ML estimates for real and hypothetical materials:

According to ML-r2SCAN+rVV10 with HSE06 band edges, P6/mmm YSi2(10-10) on Fm-3m TbN(100) (remark: this method failed a lab check; 4f levels left out) has an electron barrier of -0.31 eV.
At the ML-r²SCAN level, KLiZn₃S₄ [No. 8] shows a mean lattice thermal conductivity with one isotope of each element at 300 K by the Boltzmann equation in r2SCAN of 2.14 W/(m K).
According to ML-r²SCAN, the (112̄0) facet of MgSc₄Te₃Pd₁₃Au₉ [No. 156] has a surface energy of 1.06 J/m2.
According to ML-r2SCAN+rVV10, TiSi₂(010) (Cmcm) deposited on β-TeO₃(101̄1) (remark: this method failed a lab check) has a work of separation of 5.23 J/m².
According to ML-r2SCAN with HSE06 band edges, In-site Zr (ZrIn) in InPO₄ (indium phosphate) [No. 63] (growth conditions giving the lowest defect formation energy) (remark: further charges may be stable) has a formation energy with Fermi level in mid gap of -0.26 eV.
According to ML-r2SCAN with HSE06 band edges, In vacancy in Sr3InN3 [P63/m] (in the growth that favours it most) (remark: further charges may be stable) has a formation energy with Fermi level in mid gap of 1.29 eV.
At the ML-r²SCAN level, amorphous 57MgO·16.3Al₂O₃·15.1SiO₂·11.6TiO₂ (remark: a learned potential made the glass) shows a formation energy of -3.00 eV/atom.
At the ML-r²SCAN level, Li2RhF6 [P42/mnm] shows a hole mass of 9.2 m_e.
At the ML-r2SCAN+rVV10 with HSE06 band edges level, interstitial H in WS2 [R3m] (remark: further charges may be stable) shows a transition level above valence band (+1/0) of 1.10 eV.
At the ML-r²SCAN level, Pr₂ZnHf₂O₈ [No. 115] (remark: without LO-TO splitting) shows a top optical phonon of 710 cm-1.
At the ML-r²SCAN level, AlRhZn₂Ge [No. 107] shows a plasma frequency of 5.34 eV.
At the ML-r²SCAN level, Co₂SiAgPd₈Pt₅ [No. 160] shows a bulk modulus of 202 GPa.
At the ML-r2SCAN+rVV10 with HSE06 band edges level, Ge-site Bi (BiGe) in Cu₂CdGeTe₂Se₂ [No. 5] (remark: further charges may be stable) shows a transition level above valence band (0/-1) of 0.57 eV.
According to ML-r2SCAN+U, the (101̄) facet of CrAs₃O₉ [No. 14] (from the bulk band edges) has an ionization energy of 8.33 eV.
According to ML-r2SCAN+rVV10, the (230) facet of SrAl₂GeN₄ [No. 31] has a surface energy of 1.62 J/m2.
According to ML-r²SCAN, the (101̄0) facet of In₂Ga₄O₉ [No. 193] has a surface energy of 1.27 J/m2.
According to ML-r2SCAN+rVV10 with HSE06 band edges, interstitial H in InGeTe3 [R-3] (in the growth that favours it most) (remark: further charges may be stable) has a formation energy with Fermi level in mid gap of 1.40 eV.
At the ML-r²SCAN level, Zn₄HfN₄ [No. 12] shows an electronic permittivity by r2SCAN of 7.49.
At the ML-r²SCAN level, the (11̄1) facet of Zr₂WSe₇ [No. 1] shows a surface energy of 0.18 J/m2.
At the ML-r2SCAN+U level, Cs4Tl2Si3Sn3F24 [R-3m] shows a mean electron mass of 1.75 m_e.
At the ML model of a dielectric-dependent hybrid+SOC level, the β-Al₀.₇₅In₀.₅Ga₀.₇₅O₃–β-Al₀.₇₅Ga₁.₂₅O₃ heterointerface on β-Ga₂O₃(010) (remark: this method failed a lab check) shows an electron barrier from the first layer into the second of 0.82 eV.
According to ML-r2SCAN+rVV10, amorphous Ga67Ti33 oxide (remark: a learned potential made the glass) has a density of 4.70 g/cm³.
At the ML-HSE06 level, amorphous S14Si13Te62Se11 (remark: a learned potential made the glass) shows a predicted gap without tail states of 1.53 eV.
According to ML-HSE06+SOC, Hg0.125Zn0.875S0.1875Se0.8125/AlAs0.25P0.75 on AlAs(001) (remark: this method failed a lab check) has a hole barrier from the first layer into the second of -0.14 eV.